Calculated results with some random noise added

crystal, space group, system, theory, remark, result
monoclinic HfO2, P21/c, W on Hf's site next to interstitial H, approximate HSE06, -, binding energy (positive if they attract) (W_Hf(0) + H_i(-1) → W_Hf–H_i(-1)) 0.12 eV
germanium, -, nearest-neighbour pair of one H atom in an interstitial position and N substituting for Ge, approximate HSE06, -, binding energy (positive if they attract) (between neutral defects) 2.71 eV
zinc-blende GaAs, F-43m, one Mg atom in place of a host Ga atom in the first coordination shell of O at a site normally held by As, approximate HSE06, -, binding energy (positive if they attract) (Mg_Ga(-1) + O_As(+1) → Mg_Ga–O_As(0)) 1.45 eV
anatase TiO2, -, single N atom replacing O as a nearest neighbour of Y occupying one Ti site, approximate HSE06, N_O–Y_Ti(+4) has rearranged away from the named sites; N_O–Y_Ti(+4) may not be converged; the host may rearrange around N_O–Y_Ti(+4), binding energy (attraction positive) for N_O(+5) + Y_Ti(-1) → N_O–Y_Ti(+4) 0.36 eV
C, Fd-3m, one Sn atom in place of a host C atom paired with interstitial C at nearest-neighbour distance, approximate HSE06, Sn_C–C_i(-2) may not be converged, binding energy of the pair in charge state -2 3.22 eV
monoclinic Ga2O3, -, substitutional lithium on the gallium sublattice paired with a lithium atom occupying a gallium site, approximate HSE06, -, binding energy in the neutral charge state 2.32 eV
alpha-Al2O3, -, C_O-Zn_Al complex, approximate HSE06, C_O–Zn_Al(-3) has rearranged away from the named sites, binding energy (positive if they attract) (Fermi level at the conduction band's bottom) -0.37 eV
zinc-blende InP, -, Se_P-V_In pair, approximate HSE06, Se_P–v_In can rearrange into a lower defect; v_In can rearrange into a lower defect, binding energy (Fermi level at mid-gap) 1.17 eV
4H-SiC, -, substitutional P on the C site next to the Ti-on-Si substitution, approximate HSE06, -, pair binding energy at total charge +1 0.63 eV
zinc-blende AlAs, -, Si substituting for Al next to Te on the As site, approximate HSE06, -, binding energy (positive if they attract) (between neutral defects) 0.76 eV
wurtzite GaN, -, V_N-H_i pair, approximate HSE06, -, binding energy for all-neutral constituents 2.42 eV
monoclinic ZrO2, -, complex of the O vacancy and Hf on the Zr sublattice at nearest-neighbour separation, approximate HSE06, -, binding energy for E_F pinned at mid-gap 0.14 eV
cubic ZnSe, -, substitutional chlorine on the selenium sublattice paired with the selenium vacancy, approximate HSE06, the host may rearrange around Cl_Se–v_Se(0), binding energy (positive if they attract) (between neutral defects) 0.25 eV
alpha-quartz SiO2, -, substitutional C on the Si site in the first coordination shell of an extra H atom between lattice sites, approximate HSE06, -, "binding energy, neutral complex from neutral partners 2.2 eV"
cubic BN, -, substitutional C on the N site immediately neighbouring one C atom in place of a host N atom, approximate HSE06, -, binding energy (positive if they attract) (C_N(-1) + C_N(-1) → C_N–C_N(-2)) -0.65 eV
Si-I, -, Au on Si's site next to S on Si's site, approximate HSE06, -, energy gain upon Au_Si(-1) + S_Si(+1) → Au_Si–S_Si(0) 2.1 eV
zinc-blende GaSb, -, V_Sb defect and one Ga atom in place of a host Sb atom side by side, approximate HSE06, Ga_Sb–v_Sb(0) may not be converged; Ga_Sb–v_Sb can rearrange into a lower defect; Ga_Sb(0) may not be converged; v_Sb can rearrange into a lower defect, neutral complex dissociation energy 0.99 eV
wurtzite ZnO, P63mc, nearest-neighbor pair of a vacant Zn site and Sn in place of one Zn atom, approximate HSE06, -, fixed-charge binding energy for Sn_Zn(+2) + v_Zn(-1) → Sn_Zn–v_Zn(+1) 1.93 eV
"Hf0.5Zr0.5O2 in hafnia's polar orthorhombic form, with Hf and Zr in alternate (001) planes", -, W atom occupying a Hf site beside substitutional La on the Hf sublattice, approximate HSE06, -, "complex binding energy, La_Hf(-1) + W_Hf(-1) → La_Hf–W_Hf(-2) -0.21 eV"
cuprite Cu2O, -, N_O-V_O complex, approximate HSE06, -, "binding energy, neutral complex from neutral partners -0.14 eV"
zinc-blende GaP, F-43m, Mg_Ga-Mg_Ga complex, approximate HSE06, -, binding energy with the Fermi level at mid-gap -0.13 eV
ZnTe, F-43m, Al_Zn-V_Zn complex, approximate HSE06, -, neutral binding energy 2.11 eV
bixbyite In2O3, Ia-3, magnesium on the indium site next to nitrogen in place of one oxygen atom, approximate HSE06, -, binding energy for E_F pinned at the conduction band's bottom -0.84 eV
wurtzite AlN, -, complex of the O_N substitutional defect and Si substituting for Al at nearest-neighbour separation, approximate HSE06, -, binding energy of the neutral pair 2.02 eV
orthorhombic Si2N2O, -, complex of C on the N site and a vacancy on the O site, approximate HSE06, -, binding energy (positive if they attract) (C_N(0) + v_O(+2) → C_N–v_O(+2)) 0.18 eV
MgO, Fm-3m, Al atom occupying a Mg site paired with a F atom occupying an O site, approximate HSE06, -, complex binding energy for total charge +2 -0.73 eV
"crystalline InGaZnO4, with Ga and Zn ordered in rows", -, tungsten in place of one indium atom beside tin at an indium site, approximate HSE06, Sn_In–W_In(+4) may not be converged; W_In(+3) may not be converged, stabilization energy of the pair in Sn_In(+1) + W_In(+3) → Sn_In–W_In(+4) -0.47 eV
rhombohedral LaAlO3, R-3c, Ca on La's site next to Ca on La's site, approximate HSE06, -, neutral-state association energy -0.2 eV
bixbyite Y2O3, -, Ge on Y's site next to interstitial H, approximate HSE06, -, binding energy (positive if they attract) (Ge_Y(+1) + H_i(-1) → Ge_Y–H_i(0)) 0.71 eV